ML-r2SCAN with HSE06 band edges gives a TaTe2 contact to AlGaN2(0001) (remark: this method failed a lab check) an n-SBH of 0.85 eV.
ML-r2SCAN with HSE06 band edges gives Bi on c-BN(001) (remark: this method failed a lab check) an n-SBH of 3.09 eV.
ML-r2SCAN with HSE06 band edges gives a ScNi5 contact to GaP(110) (remark: this method failed a lab check) an n-SBH of 1.13 eV.
ML-r2SCAN with HSE06 band edges predicts that a Fe3Si contact to Si(001), with segregated Ge (remark: this method failed a lab check) has an n-SBH of 0.49 eV.
ML-r2SCAN with HSE06 band edges gives a Mg2Au contact to InGaP2(001) (remark: this method failed a lab check) an n-SBH of 0.76 eV.
ML-r2SCAN with HSE06 band edges gives NbH2 on 6H-SiC(0001) (remark: this method failed a lab check) an n-SBH of 0.39 eV.
ML-r2SCAN with HSE06 band edges gives a VPt contact to 4H-SiC(0001) (remark: this method failed a lab check) an n-SBH of 1.72 eV.
ML-r2SCAN with HSE06 band edges predicts that a Pd3Sn contact to AlN(10-10) (remark: this method failed a lab check) has an n-SBH of 3.17 eV.
ML-r2SCAN with HSE06 band edges gives a ScAg contact to 4H-SiC(000-1) (remark: this method failed a lab check) an n-SBH of 1.41 eV.
ML-r2SCAN with HSE06 band edges gives a PtCoO2 contact to AlGaSb2(110) (remark: this method failed a lab check) an n-SBH of 0.54 eV.
ML-r2SCAN with HSE06 band edges predicts that a TiGa3 contact to InGaAs2(001) (remark: this method failed a lab check) has an n-SBH of -0.10 eV.
ML-r2SCAN with HSE06 band edges predicts that a Mg3La contact to β-Ga2O3(010) (remark: this method failed a lab check) has an n-SBH of 0.00 eV.